Ba24Si6Sn2Se5S35 (space group P1) was studied in ML-r2SCAN+rVV10, where its shear modulus equals 22 GPa.
The (100) surface of Ba2XeO6 (space group Fm-3m) (from the bulk band edges) was studied in ML-r²SCAN, where its ionization potential equals 5.1 eV.
Within an ML model of a learned potential, melt-quenched amorphous As$_{9}$Sb$_{12}$Se$_{11}$Te$_{68}$ is found to have a density of 5.7 g/cm³.
HfTa$_{2}$GeC$_{2}$ (space group P6$_{3}$/mmc) was studied in ML-PBEsol, where its resistivity at 300 K equals 24 μΩ cm.
Within ML-r²SCAN, a Ta$_{5}$SeCrN$_{5}$(001) slab (space group P4/nmm) is found to have an adsorption energy of S by r2SCAN of 0.4 eV.
Within ML-HSE06, Ca$_{2}$Sc$_{2}$O$_{5}$ (space group Pna2$_{1}$) is found to have an electronic permittivity of 3.6.
Within ML-r²SCAN, Ba$_{2}$O(CO$_{3}$) (space group C2) is found to have an electronic permittivity of 3.1.
Within ML-r2SCAN+rVV10 with HSE06 band edges, the ZrC (100)–1L-SnO interface (remark: this method failed a lab check) is found to have an electron barrier of 1.8 eV.
La$_{3}$O$_{3}$(O$_{2}$)$_{2}$ (space group Cm) was studied in ML-HSE06, where its estimated band gap equals 1.5 eV.
Within ML-r²SCAN, Mg$_{2}$Be$_{8}$C$_{5}$ (space group I4/mmm) is found to have a hole mass of 0.7 m_e.
Within ML-HSE06, a Tm$_\text{Mg}$ center in Sr$_{6}$Ca$_{2}$MgTe$_{9}$ (space group P$\bar{3}$m1) (remark: further charges may be stable; 4f levels left out) is found to have a transition level above valence band (+1/0) of 2.3 eV.
Within ML-r²SCAN, Zr$_{2}$Cu$_{2}$In (space group P4/mbm) is found to have a bulk modulus of 124 GPa.
YRh2 on SiGe(110) was studied in ML-r2SCAN with HSE06 band edges (remark: this method failed a lab check), where its electron barrier equals 0.7 eV.
An isolated Cr solute atom in Pd (space group Fm$\bar{3}$m) was studied in ML-r²SCAN, where its heat of solution from its element equals -0.7 eV.
a Ca$_{2}$AuInSbAs$_{3}$(001) slab (space group P4/mmm) was studied in ML-r2SCAN+rVV10, where its surface energy equals 0.6 J/m2.
Within ML-r2SCAN+D3, melt-quenched amorphous Ge$_{25}$S$_{43}$Te$_{32}$ (remark: a learned potential made the glass) is found to have an estimated gap without tail states of 1.5 eV.
Within ML-r2SCAN+rVV10, Pd (001) on a Ni$_{2}$B (101) (CuAl2 type) substrate (remark: this method failed a lab check) is found to have a work of separation of 4.1 J/m².
Within ML-r²SCAN, Ni$_{3}$Ga$_{2}$Al (space group P4/mmm) is found to have a plasma frequency of 6.8 eV.
A neutral V$_\text{Ge}$ center in Zr$_{5}$Ge$_{4}$ (space group Cmce) (under germanium-rich conditions) was studied in ML-r²SCAN, where its formation energy equals 3.1 eV.
Within ML-HSE06 with spin–orbit coupling, Al0.0625Ga0.9375As0.4375Sb0.5625/InAs0.5625P0.4375 on InP(110) (remark: this method failed a lab check) is found to have a hole barrier from the first layer into the second of 0.5 eV.
the Pd (110)–1L-PbI$_{2}$ interface was studied in ML-r2SCAN+rVV10, where its unrelaxed work of separation equals 1.5 J/m².
A neutral V$_\text{Ge}$ center in SrAgGe (space group Imm2) (under germanium-rich conditions) was studied in ML-r²SCAN, where its formation energy equals 1.8 eV.
a ScRhIn$_{5}$(113) slab (space group P4/mmm) was studied in ML-r²SCAN, where its work function equals 4.2 eV.
monoclinic Ag$_{2}$SiS$_{3}$ (001) grown on cubic ErSb (100) was studied in ML-r2SCAN+rVV10 (remark: this method failed a lab check), where its work of separation equals 0.7 J/m².